Estimated by a model fitted to DFT

cubic diamond (carbon), substitutional As dopant adjacent to a substitutional Sb dopant (As_C–Sb_C)
functional: estimated HSE06
E_b (> 0 is attractive) for (As_C-Sb_C) (q = +2) from As_C (q = +1) + Sb_C (q = +1): -3.7 eV